Estimated by a model fitted to DFT

α-quartz SiO2 in P3221, complex of silicon in place of one oxygen atom and an extra, interstitial potassium atom
functional: ML-estimated HSE06
binding energy (positive if they attract) (Fermi level at mid-gap): 0.59 eV

polar orthorhombic HfO2, Y-on-Hf substitution and As occupying one Hf site on neighbouring sites
functional: ML-HSE06
binding energy (positive if they attract) (As_Hf(-1) + Y_Hf(-1) → As_Hf–Y_Hf(-2)): 0.03 eV